Machine-learning estimates, not calculations

Formula	Space group	Case	Method	Remark	Result
ferroelectric orthorhombic hafnium oxide	-	selenium–yttrium defect pair (Se<sub>O</sub>–Y<sub>Hf</sub>)	estimated DFT-HSE06	shallow levels aren't counted	transition level above valence band (+3/+1) 1.24 eV
alpha-alumina	R-3c	boron–sodium defect pair (B<sub>Al</sub>–Na<sub>Al</sub>)	estimated DFT-HSE06	shallow levels aren't counted	transition level above valence band (0/-1) 1.43 eV
4H-silicon carbide	-	beryllium–nitrogen defect pair (Be<sub>Si</sub>–N<sub>Si</sub>)	surrogate DFT-HSE06	shallow levels aren't counted	transition level above valence band (0/-1) 0.69 eV
wurtzite AlN	P63mc	interstitial H next to interstitial K	surrogate DFT-HSE06	shallow levels aren't counted	transition level above valence band (+2/0) 2.65 eV
wurtzite ZnO	P63mc	C on O's site next to Si on O's site	ML-estimated DFT-HSE06	shallow levels aren't counted	transition level above valence band (+1/0) 1.57 eV
α-quartz silica	-	phosphorus–yttrium defect pair (P<sub>O</sub>–Y<sub>Si</sub>)	surrogate DFT-HSE06	shallow levels aren't counted	transition level above valence band (0/-1) 4.54 eV
monoclinic ZrO2	P21/c	Ga on O's site next to interstitial O	estimated DFT-HSE06	shallow levels aren't counted	transition level above valence band (-1/-2) 3.84 eV
Si (silicon)	-	chlorine–copper defect pair (Cl<sub>i</sub>–Cu<sub>i</sub>)	surrogate DFT-HSE06	shallow levels aren't counted	transition level above valence band (+1/0) 0.7 eV